(213) orthorhombic Pd4GaAg surface (space group Amm2, orthorhombic) / ML-BEEF-vdW, on RPBE's structures / adsorption energy ΔE_N calculated with the BEEF-vdW functional: 1.1 eV
triclinic RaS2O7 (space group P-1, triclinic) / ML-r²SCAN / hole eff. mass: 17 m_0
hexagonal TiB3O6 (space group P63/m, hexagonal) / ML-r²SCAN / ε∞ (r2SCAN): 3.0
Ag2Ga2Te3Se (space group C2), Te vacancy, in the growth that favours it most / ML-r2SCAN+rVV10 with HSE06 band edges (remark: further charges may be stable) / defect formation energy with EF halfway between the VBM and CBM: 2.0 eV
interface of Hg0.375Mg0.625S0.8125Se0.1875 with Al0.5625Ga0.4375As0.375Sb0.625, strained to GaSb (001) / ML-HSE06 + spin-orbit coupling (remark: this method failed a lab check) / band offset CBM(Al0.5625Ga0.4375As0.375Sb0.625) − CBM(Hg0.375Mg0.625S0.8125Se0.1875): 0.8 eV
(110) cubic Sr5Sb4 surface (space group Ia-3d, cubic), from the bulk band edges / ML-HSE / E_vac − E_VBM: 3.6 eV
(110) tetragonal Ag3TiTe4 surface (space group I-42m, tetragonal) / ML-r²SCAN / γ_surf: 0.2 J m⁻²
Ba5Se4S (space group Immm), Br on Se's site / ML-r2SCAN+rVV10 with HSE06 band edges (remark: further charges may be stable) / donor level (+1/0) above Ev: 2.8 eV
rhombohedral K2Ga7Te (space group R-3m, rhombohedral) / ML-r2SCAN+rVV10 / formation enthalpy: -0.3 eV per atom
NbGa3/GaAs(100) / ML-r2SCAN with HSE06 band edges (remark: this method failed a lab check) / barrier height ΦBn: 0.6 eV
tetragonal AgCd2GaSe4 (space group I-42m, tetragonal), Fe-on-Ga substitution / ML-HSE (remark: further charges may be stable) / donor level (+1/0) above Ev: 0.0 eV
rhombohedral Sr8AsSb3Br4 (space group R-3m, rhombohedral) / ML-r2SCAN+rVV10 / hole eff. mass: 1.1 m_0
Ta(110)/single-layer ZrS2 junction / ML-r2SCAN+rVV10 with HSE06 band edges (remark: this method failed a lab check) / barrier height ΦBn: 0.7 eV
trigonal Tl6Ba6Hf4IrTa7O36 (space group P-3m1, trigonal) / ML-r²SCAN / formation enthalpy: -2.9 eV per atom
Na3LiSn2Ge2S8 (space group P212121), S vacancy, in the growth that favours it most / ML-r2SCAN with HSE06 band edges (remark: further charges may be stable) / defect formation energy with EF halfway between the VBM and CBM: 0.9 eV
BaBiFeO4 (space group I4mm) / ML-HSE / predicted E_gap: 2.9 eV
crystalline Ti3AlN4 on amorphous ZrO2 with 2 O/nm² between them / ML-r²SCAN (remark: a learned potential made the glass) / work of adhesion Wad for rigid separation: 4.0 J m⁻²
orthorhombic ZrTaN2 (space group Pmc21, orthorhombic) / ML-GGA-PBEsol / predicted E_gap: 0.0 eV
amorphous (SiO2)0.701(Ta2O5)0.299 / ML-r²SCAN (remark: a learned potential made the glass) / predicted Eg including tail states: 4.0 eV
trigonal Ca3La3CoPd5As6 (space group P31m, trigonal) / ML-r²SCAN / K0: 81 GPa
orthorhombic Sc4Rh3Te (space group Cmcm, orthorhombic) / ML-r²SCAN / K0: 105 GPa
(001) tetragonal Dy3HfFe8Te8Pt4 surface (space group P4/mmm, tetragonal) / ML-RPBE / E_ads(C) from RPBE: 3.7 eV
Na3TeAs2 (space group Imma) / ML-r2SCAN+rVV10 / K0: 27 GPa
rhombohedral Ca2Zr7O16 (space group R-3, rhombohedral), migration of the O vacancy, ion charge: -2, path: the easiest / ML-HSE06 on a learned potential's paths / diffusion barrier: 0.8 eV